Estimates for ideal, clean interfaces

| crystal | method | work of separation [J m⁻²] |
|---|---|---|
| P63/mmc Ti(0001) on I-4 Ti3Ge(101) | estimated r²SCAN+rVV10 | 4.1 |